These notes report only estimates from a machine-learned model of what the named methods would give, not calculations or measurements. Some random noise has been added.

Evaluating the relaxed separation energy per unit area for Ga(010) on rutile-type TiO2(110) with a sheet density of 4.4e14 P atoms per cm² trapped beneath the film (remark: this method failed a lab check: a work of adhesion's change between two substrates) with ML-predicted r2SCAN+rVV10 gives 1.0 J/m2.
According to ML-predicted r2SCAN+rVV10, the work of separation (relaxed, with the impurity staying on whichever surface gives the lower energy) for ThO2(111) (fluorite structure) covered first with a sheet density of 5.5e14 F atoms per cm² and then with Rh(111) (remark: this method failed a lab check: a work of adhesion's change between two substrates) equals 1.5 J/m².
For substitutional Se on the O site next to the Pt_La substitutional defect in LaAlO3 (remark: all defects neutral), the pair binding energy at the ML-predicted HSE06 level of theory is 1.95 eV.
Entry for a complex of the Al-on-Ge substitution and Na occupying one Ge site at nearest-neighbour separation in rutile GeO2: ML-predicted HSE06 complex binding energy (sum of the two neutral formation energies minus that of the neutral pair) = -0.68 eV.
[ML-predicted r2SCAN] The best-site segregation energy (interface minus semiconductor interior) for one B atom in place of a host Ge atom at the interface of Ge(001) with an overlayer of YGe (CrB type) (remark: an idealized interface) is -0.9 eV.
The ML-predicted r2SCAN data give the best-site segregation energy (interface minus semiconductor interior) for the Zn_i defect at an interface site in the MoSi2/Ge(001) stack (remark: an idealized interface) as -2.02 eV.
Using ML-predicted HSE06, we find that the binding energy (separated minus paired, all defects neutral) for a pair of adjacent defects in SiGe comprising one Au atom in place of a host Ge atom and H occupying one Ge site is 1.1 eV.
For a system consisting of the N_Si substitutional defect at the interface of Si(001) with an overlayer of V3Ir (remark: an idealized interface), the ML-predicted r2SCAN best-site segregation energy is -1.7 eV.
With ML-predicted HSE06, the trap binding energy (last interstitial only, all species neutral, positive if trapped) for a complex of one vacancy and four Al on adjoining lattice sites in Si after capturing interstitial Sc is 1.1 eV.
The ML-predicted HSE06 pair stabilization energy (energy saved by combining two neutral defects into a neutral complex) for the first-neighbour pair formed by one Au atom adsorbed on the sheet and the H adatom in monolayer WS2 is 3.3 eV.
